Estimates, from a fitted model

ML-estimated in-plane lattice constant [Å]
CsOF [P4/nmm, No. 129] 5.136
EuFe4CuN4 [I4/mmm] 4.036
NaBi$_{2}$As$_{3}$S$_{11}$ [Pn$\bar{3}$, No. 201] 8.75
C3Pt [Pm-3n] 4.363
tricalcium diphosphide (Ca$_{3}$P$_{2}$) [Ia$\bar{3}$, No. 206] 9.32
Zr$_{2}$Al$_{0.21}$Sn$_{0.79}$C [P6$_{3}$/mmc, No. 194] 3.378
Sr$_{2.7}$La$_{1.104}$Gd$_{0.096}$RuO$_{7.31}$ [R$\bar{3}$m, No. 166] 6.219
Mg$_{0.9}$Sc$_{2}$Ni$_{2}$P$_{0.1}$ [P4/mbm, No. 127] 8.18